# Output of a DFT surrogate (not calculations)

Task: estimate the ML-r2SCAN meta-GGA result for a stack with Th oxide between amorphous SiO2 and amorphous HfO2 at a coverage of 3.6×10¹⁴ cations/cm² (remark: a learned potential made the glass; this method failed a lab check; the HfO2 is largely crystalline).
Answer: ΔVt -0.413 V

Q: What does ML-r2SCAN meta-GGA give for SiO2/HfO2 (amorphous, oxide dipole layer with Ga/La = 75/25) (remark: a learned potential made the glass; this method failed a lab check; the HfO2 is largely crystalline)?
A: The ΔVt is -0.154 V.

Q: What does ML-r2SCAN meta-GGA give for SiO2/HfO2 (amorphous, oxide dipole layer with Al/Po = 50/50) (remark: a learned potential made the glass; this method failed a lab check; the HfO2 is largely crystalline)?
A: The ΔVt is -0.600 V.

Q: What does ML-r2SCAN meta-GGA give for SiO2/HfO2 (amorphous, oxide dipole layer with W/In = 75/25) (remark: a learned potential made the glass; this method failed a lab check; the HfO2 is largely crystalline)?
A: The ΔVt is -0.209 V.

Q: What does ML-r2SCAN meta-GGA give for amorphous SiO2/HfO2 with an oxide layer of 50% Mg and 50% Sm (remark: a learned potential made the glass; this method failed a lab check; the HfO2 is largely crystalline)?
A: The ΔVt is -0.430 V.

Q: What does ML-r2SCAN meta-GGA give for SiO2/HfO2 (amorphous, oxide dipole layer with Gd/Zr = 50/50) (remark: a learned potential made the glass; this method failed a lab check; the HfO2 is largely crystalline)?
A: The ΔVt is -0.257 V.

Q: What does ML-r2SCAN meta-GGA give for SiO2/HfO2 (amorphous, oxide dipole layer with Ag/Ta = 75/25) (remark: a learned potential made the glass; this method failed a lab check; the HfO2 is largely crystalline)?
A: The ΔVt is -0.857 V.

Task: estimate the ML-r2SCAN meta-GGA result for SiO2/HfO2 (amorphous, oxide dipole layer with Li/Ca = 75/25) (remark: a learned potential made the glass; this method failed a lab check; the HfO2 is largely crystalline).
Answer: ΔVt -0.852 V

Q: What does ML-r2SCAN meta-GGA give for amorphous SiO2/HfO2 with an oxide layer of 75% Ba and 25% Sr (remark: a learned potential made the glass; this method failed a lab check; the HfO2 is largely crystalline)?
A: The ΔVt is -1.325 V.

Q: What does ML-r2SCAN meta-GGA give for amorphous SiO2/HfO2 with an oxide layer of Ho, at 10.9×10¹⁴ cations/cm² (remark: a learned potential made the glass; this method failed a lab check; the HfO2 is largely crystalline)?
A: The ΔVt is -0.340 V.

Task: estimate the ML-r2SCAN meta-GGA result for SiO2/HfO2 (amorphous, oxide dipole layer with Cs/Dy = 75/25) (remark: a learned potential made the glass; this method failed a lab check; the HfO2 is largely crystalline).
Answer: ΔVt -1.769 V

Q: What does ML-r2SCAN meta-GGA give for SiO2/HfO2 (amorphous, oxide dipole layer with Po/Y = 75/25) (remark: a learned potential made the glass; this method failed a lab check; the HfO2 is largely crystalline)?
A: The ΔVt is -0.780 V.

Task: estimate the ML-r2SCAN meta-GGA result for SiO2/HfO2 (amorphous, oxide dipole layer with Si/Th = 50/50) (remark: a learned potential made the glass; this method failed a lab check; the HfO2 is largely crystalline).
Answer: ΔVt -0.306 V

Task: estimate the ML-r2SCAN meta-GGA result for SiO2/HfO2 (amorphous, oxide dipole layer with Ac/Ge = 75/25) (remark: a learned potential made the glass; this method failed a lab check; the HfO2 is largely crystalline).
Answer: ΔVt -0.531 V

Task: estimate the ML-r2SCAN meta-GGA result for amorphous SiO2/HfO2 with an oxide layer of 50% Ge and 50% Y (remark: a learned potential made the glass; this method failed a lab check; the HfO2 is largely crystalline).
Answer: ΔVt -0.190 V

Task: estimate the ML-r2SCAN meta-GGA result for SiO2/HfO2 (amorphous, oxide dipole layer with Eu/Yb = 75/25) (remark: a learned potential made the glass; this method failed a lab check; the HfO2 is largely crystalline).
Answer: ΔVt -0.372 V